# Estimates from a network trained on simulations for real and hypothetical materials

According to ML-DFT (r2SCAN), glassy Te0.69Ta0.24Hf0.07O2.12 (remark: a learned potential made the glass) has a static relative permittivity of 21.5.

At the ML-r²SCAN+rVV10 level, NiAl(110) bonded to In2O3(01−12) (corundum type) (remark: this method failed a lab check) shows a work of separation (WoS) of 1.99 J/m^2.

According to ML-r²SCAN+rVV10, Fr2CaBr2Cl2 (P6_3/mmc) has an estimated band gap of 4.95 eV.

At the ML-HSEsol level, Be2As2ICl5 (I4/mmm) shows a static dielectric constant ε_0 of 7.1.

At the ML-r²SCAN+rVV10 with HSE06 band edges level, Cu2ZnGeS4(001) deposited on HfSe3(001) shows a valence band offset of Cu2ZnGeS4 with respect to HfSe3 of 0.18 eV.

According to ML-r²SCAN+U, SrV(PO4)2 (P-1) has a heat of formation of -2.74 eV/atom.

At the ML-r²SCAN+rVV10 with HSE06 band edges level, a Pd(100) contact to 1L WSi2N4 (remark: this method failed a lab check) shows an n-type SBH of 1.08 eV.

According to ML-DFT (r2SCAN), CdCa4Se5 (I-4c2) has a high-frequency dielectric constant ε_∞ (r2SCAN) of 4.44.

According to ML-r²SCAN+rVV10, Ga5SbAs4 (Cmc2_1) has a heat of formation of -0.36 eV/atom.

At the ML-DFT (r2SCAN) level, Ca2CuAuP2 (P-6m2) shows an incompressibility of 77 GPa.

At the ML model of the study of adsorption in HSE06+D4 (starting from r²SCAN's structures) level, the (001) facet of CeOs2B2 (Fddd) shows an energy change on hydrogen adsorption using the HSE06 hybrid functional with Grimme's D4 dispersion of -1.11 eV.

According to ML-r²SCAN+rVV10 with HSE06 band edges, P21/c Ca3WO6(010) on P42/mnm SnO2(110) has a valence band offset of Ca3WO6 with respect to SnO2 of -0.13 eV.

At the ML-r²SCAN+D3 level, glassy S0.46Ge0.19As0.16Ga0.12Se0.07 (remark: a learned potential made the glass) shows a form. energy of -0.30 eV/atom.

According to ML-DFT (r2SCAN), CaY5Sc3In3Ni (R-3) has an ω_p of 1.59 eV.

At the ML-r²SCAN+U level, Ba3Cu6Sb2PdO13 (I41md) shows a conduction-band effective mass of 1.01 m_e.

At the ML-DFT (r2SCAN) level, amorphous Nb63Cu19Ti18 oxide (remark: a learned potential made the glass) shows a static relative permittivity of 24.4.

According to an ML model of a dielectric-dependent hybrid + SOC, Ba0.5Sr0.5Zr0.5Hf0.5O3/KTaO3 on LaInO3(001) (remark: this method failed a lab check) has a conduction band offset of KTaO3 with respect to Ba0.5Sr0.5Zr0.5Hf0.5O3 of -1.88 eV.

At the ML-r²SCAN+rVV10 level, glassy silicon boron aluminum lanthanum oxynitride (B/(Si+B+Al+La) = 0.24, Al/(Si+B+Al+La) = 0.18, La/(Si+B+Al+La) = 0.17, N/(N+O) = 0.22) (remark: a learned potential made the glass) shows a volumetric mass density of 3.37 g/cm3.

At the ML-r²SCAN+rVV10 with HSE06 band edges level, P63/mmc Re(0001) on F-43m CdS(111)A (remark: this method failed a lab check) shows an n-type SBH of 0.32 eV.

At the ML-r²SCAN+rVV10 level, glassy Ge0.48As0.32Se0.2 (remark: a learned potential made the glass) shows a volumetric mass density of 4.96 g/cm3.

At the ML-HSEsol level, In31SbTe32S16 (Cm) shows a heat of formation of -0.45 eV/atom.

According to ML-DFT (r2SCAN), W2Fe2C (P63/mmc) has an estimated band gap of 0.00 eV.

According to ML-DFT (r2SCAN), paired C-on-H and H-on-C antisites in C8H6N2 (P2_12_12_1) (charge: 0) has an E_f (close antisite pair) of 0.78 eV.

According to ML-r²SCAN+rVV10, Pt3Sn(111) bonded to scheelite-structured BaWO4(101) (remark: this method failed a lab check) has a work of separation (WoS) of 0.59 J/m^2.

At the ML-DFT (r2SCAN) level, the (010) facet of Mg2Au5Ge (Cmmm) shows a H adsorption energy (r2SCAN) of 0.15 eV.

At the ML-DFT (r2SCAN) level, RaMgS2 (Pnma) shows a κ_L (avg., isotopically pure, 300 K, r2SCAN-BTE) of 1.83 W/(m K).

According to ML-r²SCAN+rVV10, C15H18N4 (P-1) has a conduction-band effective mass of 6.0 m_e.

According to ML-r²SCAN+rVV10, a neutral vacant Hg site (VHg) in Mg2Ga2Si7HgSe6 (P4/mmm) (μ_Hg at the Hg-rich limit) has an energy of formation of 0.53 eV.

At the ML-DFT (r2SCAN) level, Cs3SrMg5Co3As6Pd5 (P3m1) shows a heat of formation of -0.60 eV/atom.

At the ML-r²SCAN+U level, the (011) facet of Bi2MnInO6 (P1) (from the bulk band edges) shows a valence band maximum below the vacuum level of 4.84 eV.

According to ML-r²SCAN with HSE06's shift, glassy niobium magnesium oxynitride (Mg/(Nb+Mg) = 0.43, N/(N+O) = 0.39) (remark: a learned potential made the glass; this method failed a lab check) has an estimated optical band gap E_g from the Tauc plot of 3.28 eV.

According to ML-DFT (r2SCAN), KLiSn (I4/mmm) has a ρ(300 K) of 45.6 μΩ·cm.